Rough figures, taken from calculations and perturbed at random

| formula | case | theory | remark | defect-pair binding energy for C_Si(0) + C_Si(0) → C_Si–C_Si(0) [eV] |
|---|---|---|---|---|
| α-quartz SiO2 | complex of a carbon atom occupying a silicon site and a carbon atom occupying a silicon site | approximate HSE06 | C_Si–C_Si(0) may not be converged | -0.9 |